{"compound": "Tm0.9Nb0.1O1.6/GaN", "method": "ML-r²SCAN with hybrid band edges", "remark": "a learned potential made the glass; this method failed a lab check; 4f levels left out", "electron injection barrier [eV]": 1.38}
{"compound": "Ti0.9Y0.1O1.95/GaN", "method": "ML-r²SCAN with hybrid band edges", "remark": "a learned potential made the glass; this method failed a lab check", "electron injection barrier [eV]": 0.66}